rhombohedral Mo1 N8 Ti7 in #160 by ML-DFT-r2SCAN => solar-weighted absorptance of an optically thick sample 28.0 %